Machine-learning estimates, not calculations

crystal & functional & remark & work of separation [J/m²] \\
\hline
Fd-3m Ge(100) on F-43m ErAuSn(110) & ML-estimated r2SCAN+rVV10 & - & 1.95 \\
ReB2(10−10) (rhenium diboride type) with a Ga(010) overlayer & ML-estimated r2SCAN+rVV10 & this method has passed no lab check, and failed one on pairs that react & 3.13 \\
cubic NbN(100) grown on cubic ZrC(100) & ML-estimated r2SCAN+rVV10 & - & 1.71 \\
orthorhombic ZrGeTe4(010) grown on tetragonal TmOI(001) & ML-estimated r2SCAN+rVV10 & - & 0.2 \\
bct In(001) grown on cubic Si(111) & ML-estimated r2SCAN+rVV10 & this method failed a lab check: work of separation & 1.79 \\
Im-3m Li(111) on Fm-3m Rh(111) & ML-estimated r2SCAN+rVV10 & - & 2.76 \\
orthorhombic CaAg(001) grown on perovskite NdGaO3(001) & ML-estimated r2SCAN+rVV10 & this method failed a lab check: work of separation & 1.61 \\
P-31c Ti3O(0001) on Pm-3m Ni3Ge(110) & ML-estimated r2SCAN+rVV10 & - & 5.5 \\
cubic Laves phase LuIr2(100) grown on Co2Si-type Ni2Ge(100) & ML-estimated r2SCAN+rVV10 & - & 3.79 \\
tetragonal CuAu(001) grown on orthorhombic YGe(010) & ML-estimated r2SCAN+rVV10 & - & 3.3 \\
tetragonal Mo3B2(110) grown on monoclinic InTaO4(110) & ML-estimated r2SCAN+rVV10 & this method failed a lab check: work of separation & 2.26 \\
cubic HoTe(100) grown on tetragonal La2O2Te(103) & ML-estimated r2SCAN+rVV10 & this method failed a lab check: work of separation & 0.97 \\
Al3Sc(111) on MgB2(10−11) (aluminium diboride structure) & ML-estimated r2SCAN+rVV10 & this method has passed no lab check, and failed one on pairs that react & 2.5 \\
anti-ThCr2Si2-type La2BiO2(103) grown on tetragonal WB(001) & ML-estimated r2SCAN+rVV10 & - & 1.59 \\
trigonal BaSb2O6(10-12) grown on cubic AlP(100) & ML-estimated r2SCAN+rVV10 & - & 2.74 \\
α-Al(100) grown on rhombohedral MgPSe3(0001) & ML-estimated r2SCAN+rVV10 & this method failed a lab check: work of separation & 0.3 \\
orthorhombic WP2(021) grown on hexagonal NiSb(10-10) & ML-estimated r2SCAN+rVV10 & - & 1.01 \\
hexagonal AlB2(0001) grown on tetragonal CuAu(001) & ML-estimated r2SCAN+rVV10 & - & 3.25 \\
hexagonal Be(10-10) grown on anti-K2NiF4-type Ca4P2O(001) & ML-estimated r2SCAN+rVV10 & this method failed a lab check: work of separation & 1.23 \\
Fm-3m Pd(111) on Fdd2 PtF4(010) & ML-estimated r2SCAN+rVV10 & this method failed a lab check: work of separation & 1.41 \\
Li2SiO3(100) (lithium metasilicate type) with a Zr(0001) overlayer & ML-estimated r2SCAN+rVV10 & this method failed a lab check: a work of adhesion's change between two substrates & 1.05 \\
Ti-terminated Ti2SnC(0001) (211 MAX type) with a K(110) overlayer & ML-estimated r2SCAN+rVV10 & this method has passed no lab check, and failed one on pairs that react & 0.92 \\
hexagonal YCu5(10-10) grown on hexagonal TaSi2(0001) & ML-estimated r2SCAN+rVV10 & - & 3.5 \\
cubic RhSi(111) grown on cubic Co2MnSi(111) & ML-estimated r2SCAN+rVV10 & - & 4.77 \\